A fitted model's guesses for known or invented materials (not first-principles results):

ML-r2SCAN run on Ge3 H2 Ho1 K3 O10 (Pnma) finished: hole mass = 15.0 m_e
ML-r2SCAN run on Cr1 La36 O72 W5 (P1̄) finished: hole mass = 10.5 m_e
ML-r2SCAN run on Cr1 N3 Sc1 (R3c) finished: hole mass = 1.67 m_e
ML-r²SCAN+rVV10 run on Ag3 Gd3 Sn1 Te7 (P1̄) finished: hole mass = 0.48 m_e
ML-r²SCAN+rVV10 run on CsMg4As2Sb (P4/mmm) finished: hole mass = 0.80 m_e
ML-r2SCAN run on Au2 O8 Sr4 Zn1 (I4/mmm) finished: hole mass = 1.37 m_e
ML-r2SCAN run on Ca1 Cu2 Mg1 O4 (P3) finished: hole mass = 2.08 m_e
ML-r²SCAN+rVV10, averaged at 300 K run on Al1 S2 Tl1 (I4̄2d) finished: mean hole mass = 0.97 mₑ
ML-r2SCAN run on O10 Rb2 W3 (C2/c) finished: hole mass = 6.9 m_e
ML-r2SCAN run on Br1 H1 Na2 O1 (P2₁/m) finished: hole mass = 4.1 m_e
ML-r²SCAN+rVV10 run on Ag₂H₅C₆S₂ClO₆ (Cc) finished: hole mass = 4.6 m_e
ML-r2SCAN run on K1 O6 Sb2 Ta1 (P3̄m1) finished: hole mass = 1.32 m_e
ML-r2SCAN run on LiY3Tl2ZnHg2Te9 (Cmcm) finished: hole mass = 0.57 m_e
ML-r²SCAN+rVV10 run on PbHfGeO5 (P-1) finished: hole mass = 1.69 m_e
ML-r2SCAN run on Al1 Cs1 O4 Sn1 (P6₃) finished: hole mass = 5.6 m_e
ML-r²SCAN, averaged at 300 K run on La2O2S (P-3m1) finished: mean hole mass = 1.60 mₑ